# Neural-network predictions (not simulated directly)

Si₂C in P4₃2₁2, #96 was studied in ML-DFT-HSE06, where its high-frequency dielectric constant equals 11.2.